Learned estimates of DFT results for known or invented materials

Ni4(PO4)3 (I-42d), (110) surface
functional: ML-RPBE
DFT-RPBE OH adsorption energy: 1.09 eV

F48FeS8Sn3 (C2/m)
functional: ML-r²SCAN+rVV10
predicted bandgap: 1.19 eV

fluorine in silver at 750 K
functional: ML-r2SCAN
grain boundary segregation free energy: -0.59 eV

CaZn11 (I4_1/amd)
functional: ML-r2SCAN
G-modulus: 56 GPa